| Compound | Symmetry | Case | Functional | Remark | Result |
|---|---|---|---|---|---|
| C$_6$H$_6$ClN$_5$ | #4 | - | ML-r2SCAN+rVV10 | - | ΔH$_f$ -0.03 eV per atom |
| Ga$_{0.125}$Al$_{0.875}$As/In$_{0.875}$Ga$_{0.125}$As$_{0.3125}$P$_{0.6875}$ heterojunction grown on Ge(110) | - | - | ML-HSE06+SOC | this method failed a lab check | ΔE$_v$ (Al$_{0.875}$Ga$_{0.125}$As relative to In$_{0.875}$Ga$_{0.125}$As$_{0.3125}$P$_{0.6875}$) -0.42 eV |
| Ca2Co5Zn12 | R-3m | - | ML-DFT-r2SCAN | - | predicted energy band gap 0.00 eV |
| BaTmAg$_2$Bi$_2$(1 1 1) surface | #58 | - | ML-r2SCAN+rVV10 | - | E$_{surf}$ 0.84 J/m² |
| film of Sr(001) on B-ended NbB$_2$(0001) | - | - | ML-r2SCAN+rVV10 | this method failed a lab check | ideal work of separation 2.71 J/m² |
| TiCd$_4$GeO$_8$ | #227 | neutral Cd vacancy, Cd-rich chemical potentials | ML-DFT-r2SCAN | - | ΔE$_f$ 4.86 eV |
| SiO$_2$ | #154 | neutral O vacancy, O-rich chemical potentials | ML-DFT-r2SCAN | - | ΔE$_f$ 5.67 eV |
| ZrTa$_2$GeC$_2$(21$\bar{3}$0) surface | #194 | - | ML-DFT-r2SCAN | - | work function Φ 3.66 eV |
| MgV$_4$Se$_8$(1 1 0) surface | #216 | from the bulk band edges | ML-DFT-r2SCAN | - | E$_{vac}$ − E$_{VBM}$ 5.45 eV |
| KNa$_2$O(OH) | #107 | - | ML-DFT-r2SCAN | - | effective mass (holes) 5.2 m₀ |
| NbC(100)/PtTe$_2$ monolayer junction | - | - | ML-r2SCAN+rVV10 | - | unrelaxed W$_{sep}$ 0.88 J/m² |
| NaCa$_{16}$Zn$_2$Ni$_4$Hg$_{12}$ | #8 | - | ML-DFT-r2SCAN | - | bulk modulus B 37.2 GPa |
| (Li,Ce)O$_x$-inserted amorphous SiO$_2$/HfO$_2$ (inserted cations: 75% Li, 25% Ce) | - | - | ML-DFT-r2SCAN | a learned potential made the glass; this method failed a lab check; the HfO2 is largely crystalline | threshold voltage shift ΔV$_{th}$ -0.840 V |
| Al(SCN)$_3$ | #162 | Al vacancy | ML-DD-RSH-CAM | further charges may be stable | (+/0) donor level above the valence band 1.24 eV |
| crystalline V3HfN4 on amorphous HfO2 | - | - | ML-DFT-r2SCAN | a learned potential made the glass | rigid work of separation 2.00 J/m² |
| SrCu$_2$BS$_4$ | #156 | - | ML-DFT-r2SCAN | - | predicted energy band gap 0.00 eV |
| Sr2NF | Fd-3m | - | ML-DFT-r2SCAN | - | high-frequency dielectric constant 4.21 |
| amorphous Se$_{0.61}$Ge$_{0.22}$P$_{0.11}$S$_{0.06}$ | - | - | ML-r2SCAN+rVV10 | a learned potential made the glass | formation energy -0.13 eV per atom |
| BaAlSbF | #129 | - | ML-DFT-HSE06 | - | predicted energy band gap 0.00 eV |
| Mg6ZnCd2Hg3S12 | Pmn21 | temperature: 300 | ML-DFT-r2SCAN | - | directionally averaged lattice thermal conductivity κ$_l$ at room temperature for a monoisotopic composition (Peierls–Boltzmann equation, r2SCAN) 2.29 W/mK |
| Ca$_2$MgIn$_3$Rh$_3$ | #139 | - | ML-DFT-r2SCAN | - | plasma energy 3.97 eV |
| Sr$_{16}$Fe$_5$Ag$_{11}$O$_{47}$ | #1 | - | ML-r2SCAN+U | - | ΔH$_f$ -1.63 eV per atom |
| Tl$_3$Al$_5$SnO$_{14}$ | #150 | neutral Al vacancy, Al-rich chemical potentials | ML-DFT-r2SCAN | - | ΔE$_f$ 12.08 eV |
| Sr2SbBr | R-3m | - | ML-r2SCAN+rVV10 | - | effective mass (holes) 1.11 m₀ |
| ScNb2InB4 | P63/mmc | (10-14) surface | ML-DFT-r2SCAN | - | work function Φ 3.98 eV |
| Y$_2$Bi$_3$Te | #129 | - | ML-r2SCAN+rVV10 | - | predicted energy band gap 0.00 eV |
| Fe(110) on CaSnO3(001) (orthorhombic perovskite structure) | - | - | ML-r2SCAN+rVV10 with HSE06 band edges | - | Schottky barrier to the conduction band 0.33 eV |
| Yb$_3$Ge$_5$/AlN(0001) metal-semiconductor junction | - | - | ML-r2SCAN with HSE06 band edges | this method failed a lab check | Schottky barrier to the conduction band 2.20 eV |
| crystalline Sb3Si on amorphous HfSiO4 | - | - | ML-DFT-r2SCAN | a learned potential made the glass | rigid work of separation 0.35 J/m² |
| Na$_5$Eu$_4$Si$_4$O$_{16}$F | #82 | N substituting for O | ML-DFT-HSE06 | further charges may be stable | (0/-) acceptor level above the valence band 2.32 eV |
| film of largely disordered CoRe on a-HfSiO$_4$ | - | - | ML-DFT-r2SCAN | a learned potential made the glass | rigid work of separation 1.63 J/m² |
| TiSb$_{12}$O$_{20}$ | #197 | O on the Sb site | ML-DFT-HSE06 | further charges may be stable | (+/0) donor level above the valence band 0.94 eV |